In place of calculations or measurements, all entries below give a machine-learned model's estimate of what the named method would yield. Some random noise has been added.

The short answer is that the ML-estimated DFT (r2SCAN) work of adhesion (energy per area to part the interface into relaxed surfaces, leaving the impurity where the energy is lower) for Cr(110) on YSi(111) (CrB structure) with 5.3 atoms of nitrogen per square nanometre between them (remark: not checked against measurements) is 2.74 J/m2.
Applied to interstitial cobalt added to the As3V complex in α-Ge, ML-estimated hybrid DFT (HSE06) gives the capture energy (drop in energy on adding one neutral interstitial to the neutral cluster) as about 2.9 eV.
Using ML-estimated DFT (r2SCAN), we find that the segregation energy per atom (most stable interface position minus a position inside the semiconductor) for the tungsten interstitial at the Si(111) face beneath a layer of Yb3Ge5 (remark: an idealized interface) is -0.82 eV.
The short answer is that the ML-estimated hybrid DFT (HSE06) binding energy (positive if they attract) (between neutral defects) for Be on Si's site next to Na on Ge's site in zinc-blende SiGe (F-43m, an ordered alloy) is 1.6 eV.
Estimated pair binding energy (neutral pair from neutral constituents, energy cost of separating the pair) for Mo on Si's site next to Ti on Si's site in diamond cubic Si (Fd-3m) (ML-estimated hybrid DFT (HSE06)): 2.0 eV.
This section concerns a substitutional boron atom at the interface of IrSi on SiGe(001) (remark: an idealized interface), whose dopant segregation energy (positive if the dopant prefers the semiconductor interior to every interface site) in ML-estimated DFT (r2SCAN) is -0.29 eV.
[ML-estimated DFT (r2SCAN)] The interface segregation energy (lowest-energy interface site minus semiconductor bulk site) for an interstitial zirconium atom at the interface that Si(111) forms with RhGa (relaxed from COD 1540930) (remark: an idealized interface) is -2.79 eV.
If you need the complex binding energy (neutral pair from neutral constituents, energy cost of separating the pair) for an interstitial zinc atom paired with gallium at a substitutional site (Zn_i–Ga_Ge) in diamond-cubic germanium (Fd-3m, #227), ML-estimated hybrid DFT (HSE06) gives 1.23 eV.
Estimated E_bind (neutral pair from neutral constituents, positive means attraction) for Mg on Al's site next to interstitial S in theta-Al2O3 (C2/m) (ML-estimated hybrid DFT (HSE06)): 2.19 eV.
The ML-estimated DFT (r2SCAN) number for the work of separation (relaxed, with the impurity staying on whichever surface gives the lower energy) of the Sn(100)/CoSi2(111) (fluorite structure) stack with 13.9 atoms/nm² of aluminum between the layers (remark: not checked against measurements) is 0.77 J/m2.
